Predictions of a model fitted to DFT for possibly hypothetical materials (not simulated directly).

Ga2Mg9Y (Cmce)
functional: ML-r2SCAN
real part of the dielectric function at 633 nm: -21.6

ZnPdP4 (Pa-3)
functional: ML-r2SCAN
real part of the dielectric function at 633 nm: 15.3

BiSnNi (R-3m)
functional: ML-r2SCAN
real part of the dielectric function at 633 nm: -1.7

Rh4ZrMg3 (P4/mmm)
functional: ML-r2SCAN
real part of the dielectric function at 633 nm: -2.2

Rh2Ba6Te (P-31m)
functional: ML-r2SCAN
real part of the dielectric function at 633 nm: 3.7

InPd4SnY2 (P4/mmm)
functional: ML-r2SCAN
real part of the dielectric function at 633 nm: -7.1

Lu4Y4Si3GeSe4 (P-31m)
functional: ML-r²SCAN+rVV10
real part of the dielectric function at 633 nm: 5.3

Pt4Ca2SiSb3 (P-4m2)
functional: ML-r2SCAN
real part of the dielectric function at 633 nm: -4.2

ZrSc3Pt (Imm2)
functional: ML-r2SCAN
real part of the dielectric function at 633 nm: -2.0

Ti2VAlN (P4/mmm)
functional: ML-r2SCAN
real part of the dielectric function at 633 nm: 8.0

GaPd9Sr2 (P4/mmm)
functional: ML-r2SCAN
real part of the dielectric function at 633 nm: -1.8

CdNiIrGa (F-43m)
functional: ML-r2SCAN
real part of the dielectric function at 633 nm: -4.6